Surrogate-model predictions

- Pm-3m TbHg(100) on I4/mmm CaO2(001): surrogate r2SCAN+rVV10 (remark: this method failed a lab check: work of separation) work of separation per unit area 6.67 J m-2
- orthorhombic W₂C(010)/rosiaite-type PbSb₂O₆(112̄0): surrogate r2SCAN+rVV10 (remark: this method failed a lab check: work of separation) work of separation per unit area 3.9 J m-2
- tetragonal TiSb₂(101)/cubic YPt₃(110): surrogate r2SCAN+rVV10 work of separation per unit area 3.3 J m-2
- orthorhombic Y₄C₅(110)/cubic Y₂Ti₂O₇(100): surrogate r2SCAN+rVV10 (remark: this method failed a lab check: work of separation) work of separation per unit area 1.86 J m-2
- C15 YNi₂(111)/cubic GaSb(111)A: surrogate r2SCAN+rVV10 (remark: this method failed a lab check: work of separation) work of separation per unit area 2.75 J m-2
- interface between Pd(111) and NiGe(011): surrogate r2SCAN+rVV10 (remark: this method has passed no lab check, and failed one on pairs that react) interface separation energy 3.36 J m-2
- trigonal Ni₂In₃(011̄1)/orthorhombic LaAsTe(101): surrogate r2SCAN+rVV10 (remark: this method failed a lab check: work of separation) work of separation per unit area 1.01 J m-2
- P63/mmc La(0001) on P63/mcm Hf5Si3(10-10): surrogate r2SCAN+rVV10 work of separation per unit area 2.75 J m-2